NaTa0.75Sb0.25O3/Ca0.5Pb0.5Zr0.5Hf0.5O3 on SrSn0.75Ti0.25O3(001) / an ML model of a dielectric-dependent hybrid + spin-orbit coupling (remark: this method failed a lab check) / barrier height for electrons going from NaTa0.75Sb0.25O3 to Ca0.5Pb0.5Zr0.5Hf0.5O3: 1.4 eV
AgNbO3/Y0.5Bi0.5Al0.25Lu0.75O3 (substrate: PbSnO3(001)) / an ML model of a dielectric-dependent hybrid + spin-orbit coupling (remark: this method failed a lab check) / barrier height for electrons going from AgNbO3 to Y0.5Bi0.5Al0.25Lu0.75O3: 2.0 eV
β-AlIn0.5Ga0.5O3/β-(Al0.375Ga0.625)2O3 (substrate: β-Ga2O3(010)) / an ML model of a dielectric-dependent hybrid + spin-orbit coupling (remark: this method failed a lab check) / barrier height for electrons going from β-AlIn0.5Ga0.5O3 to β-Al0.75Ga1.25O3: 0.7 eV
β-(Al0.625Ga0.375)2O3/β-Al0.25In0.5Ga1.25O3 (substrate: β-Al0.75In0.25GaO3(001)) / an ML model of a dielectric-dependent hybrid + spin-orbit coupling (remark: this method failed a lab check) / barrier height for electrons going from β-Al1.25Ga0.75O3 to β-Al0.25In0.5Ga1.25O3: -1.3 eV
BiLuO3/Sr0.5Pb0.5HfO3 (substrate: SrTiO3(001)) / an ML model of a dielectric-dependent hybrid + spin-orbit coupling (remark: this method failed a lab check) / barrier height for electrons going from BiLuO3 to Sr0.5Pb0.5HfO3: 0.1 eV
LaScO3/CaZr0.25Sn0.75O3 (substrate: PrScO3(001)) / an ML model of a dielectric-dependent hybrid + spin-orbit coupling (remark: this method failed a lab check) / barrier height for electrons going from LaScO3 to CaZr0.25Sn0.75O3: -1.4 eV
BaTiO3/LaScO3 (substrate: PrScO3(001)) / an ML model of a dielectric-dependent hybrid + spin-orbit coupling (remark: this method failed a lab check) / barrier height for electrons going from BaTiO3 to LaScO3: 2.7 eV
Ba0.5Sr0.5Sn0.25Ge0.75O3/Ba0.5Sr0.5Sn0.25Ti0.75O3 (substrate: LaIn0.5Lu0.5O3(001)) / an ML model of a dielectric-dependent hybrid + spin-orbit coupling (remark: this method failed a lab check) / barrier height for electrons going from Ba0.5Sr0.5Sn0.25Ge0.75O3 to Ba0.5Sr0.5Sn0.25Ti0.75O3: 1.5 eV
La0.5Y0.5InO3/PbSnO3 on KTa0.25Sb0.75O3(001) / an ML model of a dielectric-dependent hybrid + spin-orbit coupling (remark: this method failed a lab check) / barrier height for electrons going from La0.5Y0.5InO3 to PbSnO3: -1.3 eV
KTa0.75Nb0.25O3/Sr0.5Ca0.5ZrO3 on Sr0.5Pb0.5HfO3(001) / an ML model of a dielectric-dependent hybrid + spin-orbit coupling (remark: this method failed a lab check) / barrier height for electrons going from KTa0.75Nb0.25O3 to Sr0.5Ca0.5ZrO3: 2.1 eV
K0.5Ag0.5NbO3/SrSnO3 (substrate: SrTiO3(001)) / an ML model of a dielectric-dependent hybrid + spin-orbit coupling (remark: this method failed a lab check) / barrier height for electrons going from K0.5Ag0.5NbO3 to SrSnO3: 1.0 eV
β-AlGaO3/β-AlIn0.25Ga0.75O3 (substrate: β-AlIn0.5Ga0.5O3(001)) / an ML model of a dielectric-dependent hybrid + spin-orbit coupling (remark: this method failed a lab check) / barrier height for electrons going from β-AlGaO3 to β-AlIn0.25Ga0.75O3: -0.3 eV
BiScO3/PbSnO3 (substrate: BaSnO3(001)) / an ML model of a dielectric-dependent hybrid + spin-orbit coupling (remark: this method failed a lab check) / barrier height for electrons going from BiScO3 to PbSnO3: -0.5 eV
β-(Al0.75Ga0.25)2O3/β-Al1.25In0.25Ga0.5O3 (substrate: β-AlGaO3(010)) / an ML model of a dielectric-dependent hybrid + spin-orbit coupling (remark: this method failed a lab check) / barrier height for electrons going from β-Al1.5Ga0.5O3 to β-Al1.25In0.25Ga0.5O3: -0.8 eV
β-(Al0.25Ga0.75)2O3/β-Al1.25In0.25Ga0.5O3 (substrate: β-In0.25Ga1.75O3(−201)) / an ML model of a dielectric-dependent hybrid + spin-orbit coupling (remark: this method failed a lab check) / barrier height for electrons going from β-Al0.5Ga1.5O3 to β-Al1.25In0.25Ga0.5O3: 0.5 eV
Sr0.5Ca0.5ZrO3/SrHf0.25Sn0.75O3 (substrate: LaScO3(001)) / an ML model of a dielectric-dependent hybrid + spin-orbit coupling (remark: this method failed a lab check) / barrier height for electrons going from Sr0.5Ca0.5ZrO3 to SrHf0.25Sn0.75O3: -0.8 eV